Estimates for ideal, clean interfaces

| formula | functional | remark | work of separation W_sep [J/m2] |
|---|---|---|---|
| hexagonal BaAg5 (0001)/cubic ScB12 (111) junction | ML-r2SCAN+rVV10 | - | 2.61 |
| cubic Ar (110)/cubic SrF2 (111) junction | ML-r2SCAN+rVV10 | - | 0.12 |
| R-3m HgIn(01-12) on R-3m KTbS2(10-14) | ML-r2SCAN+rVV10 | this method failed a lab check: work of separation | 0.63 |
| P63/mmc Nb2AlC(0001) on I4/mcm TlInSe2(100) | ML-r2SCAN+rVV10 | this method failed a lab check: work of separation | 2.38 |
| cubic FeNi3 (110)/tetragonal ZrO2 (100) junction | ML-r2SCAN+rVV10 | this method failed a lab check: work of separation | 2.53 |
| tetragonal MoO2 (101)/orthorhombic Y3Ge4 (001) junction | ML-r2SCAN+rVV10 | - | 2.28 |
| C15 YNi2 (111)/cubic SrMg (111) junction | ML-r2SCAN+rVV10 | - | 2.32 |
| tetragonal V5Si3 (101)/orthorhombic SrCaSn (100) junction | ML-r2SCAN+rVV10 | this method failed a lab check: work of separation | 1.79 |
| tetragonal ZrS (001)/δ-NbN (100) junction | ML-r2SCAN+rVV10 | - | 1 |
| zircon-type HfSiO4 (110)/trigonal BaSb2O6 (11-20) junction | ML-r2SCAN+rVV10 | - | 1.59 |
| rhombohedral LiPb (01-12)/cubic TaIr3 (111) junction | ML-r2SCAN+rVV10 | - | 2.52 |
| Pm-3m ThRh3(111) on P63/mmc Hf3Al3C5(0001) | ML-r2SCAN+rVV10 | - | 3.7 |
| hexagonal NbSi2 (10-10)/trigonal AgScSe2 (10-10) junction | ML-r2SCAN+rVV10 | this method failed a lab check: work of separation | 1.54 |
| P63/mmc Tm(0001) on P-3m1 MgI2(0001) | ML-r2SCAN+rVV10 | this method failed a lab check: work of separation | 0.55 |
| I4/mmm TiGa3(001) on Fm-3m RbI(100) | ML-r2SCAN+rVV10 | this method failed a lab check: work of separation | 0.48 |
| orthorhombic Co2Si (001)/trigonal SiO2 (10-10) junction | ML-r2SCAN+rVV10 | this method failed a lab check: work of separation | 2.25 |
| C2/m NbAs2(001) on Pnma SrY2O4(101) | ML-r2SCAN+rVV10 | this method failed a lab check: work of separation | 1.24 |
| Al(001) on Ti2N(111) (anti-rutile structure) | ML-r2SCAN+rVV10 | this method has passed no lab check, and failed one on pairs that react | 2.83 |
| R-3m Sr3V2O8(0001) on P4/nmm LaOCl(001) | ML-r2SCAN+rVV10 | - | 0.3 |
| Fd-3m Pd13Te3(100) on P63/mmc VP(10-10) | ML-r2SCAN+rVV10 | - | 2.88 |
| bcc Nb (110)/rock-salt NdTe (100) junction | ML-r2SCAN+rVV10 | - | 2.03 |
| hexagonal PtSn (10-10)/fluorite-type PrH2 (111) junction | ML-r2SCAN+rVV10 | - | 1.45 |
| Cmcm TiSi2(021) on Pnnm Pd2B(110) | ML-r2SCAN+rVV10 | - | 2.53 |
| Ta(110) on TaSi2(0001) (C40 structure) | ML-r2SCAN+rVV10 | this method has passed no lab check, and failed one on pairs that react | 5.26 |
| MAX-phase V2GaC (10-10)/rhombohedral KSmS2 (10-14) junction | ML-r2SCAN+rVV10 | this method failed a lab check: work of separation | 0.72 |
| α-Ga (100)/orthorhombic BiTi8O7 (010) junction | ML-r2SCAN+rVV10 | - | 1.43 |
| trigonal TiSe2 (0001)/tetragonal Ba4As2O (101) junction | ML-r2SCAN+rVV10 | this method failed a lab check: work of separation | 0.71 |
| hcp Os (0001)/orthorhombic Y4C5 (110) junction | ML-r2SCAN+rVV10 | - | 3.03 |
| F-43m Li2AgSb(100) on P4mm BaTiO3(100) | ML-r2SCAN+rVV10 | - | 1.36 |
| hexagonal Sr (10-10)/rhombohedral Bi2Te2S (0001) junction | ML-r2SCAN+rVV10 | this method failed a lab check: work of separation | 1.27 |
| tetragonal MoO2 (100)/orthorhombic HfSi (210) junction | ML-r2SCAN+rVV10 | - | 1.92 |
| rhombohedral Bi (0001)/hexagonal Ti (0001) junction | ML-r2SCAN+rVV10 | - | 1.78 |